Surrogate-model predictions

With estimated r2SCAN+rVV10, we obtain for Fm-3m Co(111) on F-43m BP(110) (remark: this method failed a lab check: work of separation) a work of separation of 3 J/m². With estimated r2SCAN+rVV10, we obtain for orthorhombic Li₂PdO₂(001)/orthorhombic Ag₂SO₄(111) a work of separation of 0.9 J/m². Calculations on Fd-3m MgCu2(100) on Fm-3m Ni(111) with estimated r2SCAN+rVV10 yield a work of separation of 3.1 J/m². With estimated r2SCAN+rVV10, we obtain for orthorhombic Ni₂Ge(101)/bcc V(111) a work of separation of 4.8 J/m². With estimated r2SCAN+rVV10, we obtain for C15 YPt₂(111)/rhombohedral AlF₃(0001) (remark: this method failed a lab check: work of separation) a work of separation of 2.2 J/m². With estimated r2SCAN+rVV10, we obtain for C15 MgCu₂(100)/cubic HfN(100) a work of separation of 2.1 J/m². Calculations on α-Pa(110)/tetragonal TaO₂(100) with estimated r2SCAN+rVV10 yield a work of separation of 3.1 J/m². Calculations on Cmc21 MoP2(111) on P63/mmc SrAgP(10-12) with estimated r2SCAN+rVV10 (remark: this method failed a lab check: work of separation) yield a work of separation of 1.5 J/m². Calculations on hexagonal Zr₃Al₃C₅(0001)/tetragonal BaTiO₃(100) with estimated r2SCAN+rVV10 (remark: this method failed a lab check: work of separation) yield a work of separation of 2.6 J/m². With estimated r2SCAN+rVV10, we obtain for In(101) deposited on MoO₃(100) (remark: this method failed a lab check: a work of adhesion's change between two substrates) a work of separation of 0.8 J/m². With estimated r2SCAN+rVV10, we obtain for monoclinic SrAl₄O₇(001)/cubic SnTe(110) a work of separation of 1 J/m². With estimated r2SCAN+rVV10, we obtain for P-AuBr(001)/cubic GaP(110) a work of separation of 0.2 J/m². Calculations on orthorhombic Al₂TiO₅(011)/olivine-type Ca₂GeO₄(100) with estimated r2SCAN+rVV10 yield a work of separation of 0.9 J/m². With estimated r2SCAN+rVV10, we obtain for Al₃Sc(111) deposited on TaN-terminated tungsten carbide-type TaN(101̄1) (remark: this method has passed no lab check, and failed one on pairs that react) a work of separation of 3 J/m². With estimated r2SCAN+rVV10, we obtain for cubic NbC(100)/tetragonal Ta₂Se(001) a work of separation of 0.7 J/m². With estimated r2SCAN+rVV10, we obtain for P-3m1 NiTe2(0001) on I4/mcm V5Si3(100) a work of separation of 2.8 J/m².